Output of a DFT surrogate for known or invented materials (not calculations)

According to ML-r²SCAN, a (130)-oriented surface of Hf2CeN4 (space group Cmcm) has an ionisation energy of 3.52 eV.